monoclinic Al2 F12 Ni2 Pd1 Zn1 (#4) by ML-r2SCAN+U → estimated band-gap deformation potential dE_g/d ln V 0.2 eV
SrBiAlS4 (P21/m) by ML-r2SCAN+rVV10 shifted to the HSE06 gap → direct absorption coefficient at 589 nm 0 per μm
rhombohedral Bi1 Ir1 S8 V5 (#166) by ML-r2SCAN+rVV10 → width of the energy range where the principal components of Re ε differ in sign 0.00 eV
triclinic H5 N3 Ni5 O1 (#2) by ML-r2SCAN+rVV10 shifted to the HSE06 gap → direct optical absorption onset E_onset at 1 μm⁻¹ 2.0 eV
ScHf3Al2 (Pnma) by ML-DFT (r2SCAN) → color coordinate L* 79
orthorhombic Cd1 Sb2 (#33) by ML-r2SCAN shifted to the HSE06 gap → limiting efficiency of a 0.5-micrometre-thick solar cell based on the direct absorption spectrum 29 %
SrCa3Mn9Fe3O16 (R3) by ML-r2SCAN+U → largest local moment 4 μ_B
monoclinic Ag5 Ba2 La1 S6 (#12) by ML-DFT (r2SCAN) → stiffness matrix element C13 40 GPa
monoclinic Cu2 Se3 Ti1 (#12), niobium atom occupying a titanium lattice site (Nb_Ti), at the chemical potential limit most favorable to the defect by ML-r2SCAN with HSE06 band edges (remark: further charges may be stable) → defect formation energy of the -1 charge state for E_F at the valence band edge 1.9 eV
hexagonal Ir2 Rh1 Sc1 (#194) by ML-DFT (r2SCAN) → maximum spin moment within an atomic sphere 0.2 μ_B
rhombohedral Au1 B1 Ba2 Ni6 (#166) by ML-DFT (r2SCAN) → ΔE_f with SOC -0.1 eV per atom
monoclinic B1 Li1 S1 Se1 (#9), (010) face, from the bulk band edges by ML-hybrid DFT (HSE06) → conduction band minimum below the vacuum level 2.8 eV
tetragonal Au2 Ba1 O8 Sr4 (#139), fluorine atom occupying an oxygen lattice site (F_O) by ML-hybrid DFT (HSE06) (remark: further charges may be stable) → donor level (+1/0) below E_c 1.3 eV
orthorhombic Eu2 Si2 Zn1 (#44) by ML-DFT (r2SCAN) → spin polarization at the Fermi level 70 %
orthorhombic S2 Te1 Zn3 (#36) by ML-hybrid DFT (HSE06) → bandgap calculated with spin–orbit coupling (SOC) 2.6 eV
tetragonal Ti1 Zn1 Zr2 (#123) by ML-DFT (r2SCAN) → reflectance at a wavelength of 650 nm 58 %